Predictions of a model fitted to DFT for known or invented materials

ML-DFT (r2SCAN) gives Ca₄BiAu₅ (space group No. 123) a largest principal plasma frequency of 5.44 eV.
ML-DFT (r2SCAN) predicts that ScCoP (space group No. 65) has a largest principal plasma frequency of 3.09 eV.
ML-DFT (r2SCAN) predicts that Ca₂LuGeO (space group No. 123) has a largest principal plasma frequency of 3.75 eV.
ML-DFT (r2SCAN) predicts that LaMgRu (space group No. 74) has a largest principal plasma frequency of 3.74 eV.
ML-DFT (r2SCAN) gives LaMg₁₀Ag₂ (space group No. 69) a largest principal plasma frequency of 4.65 eV.
ML-DFT (r2SCAN) gives Ag3Au12Pt (space group P-6m2) a largest principal plasma frequency of 7.23 eV.
ML-r²SCAN+rVV10 gives K₆Th₃Sc₃Bi₁₄Te₁₄ (space group No. 10) a largest principal plasma frequency of 3.35 eV.
ML-DFT (r2SCAN) gives MnZn₅ (space group No. 65) a largest principal plasma frequency of 6.13 eV.
ML-DFT (r2SCAN) gives Pd₉GaMn₂ (space group No. 123) a largest principal plasma frequency of 4.55 eV.
ML-DFT (r2SCAN) predicts that LaTaIr₂Al (space group No. 119) has a largest principal plasma frequency of 3.80 eV.
ML-DFT (r2SCAN) gives Y₂NbGe₃Sb₂Rh₈ (space group No. 115) a largest principal plasma frequency of 3.77 eV.
ML-r²SCAN+rVV10 predicts that Zr2Sc2Ti2C3N3 (space group C2) has a largest principal plasma frequency of 4.30 eV.
ML-DFT (r2SCAN) gives Mg₃Pd₂Ag₂ (space group No. 12) a largest principal plasma frequency of 7.39 eV.
ML-DFT (r2SCAN) predicts that Y₄Zr₄InCo₁₀Au₃ (space group No. 82) has a largest principal plasma frequency of 2.04 eV.
ML-DFT (r2SCAN) predicts that CaZr₇Co₆Rh₂ (space group No. 160) has a largest principal plasma frequency of 2.59 eV.
ML-DFT (r2SCAN) gives Ba2Sc6Co3 (space group P-62m) a largest principal plasma frequency of 2.07 eV.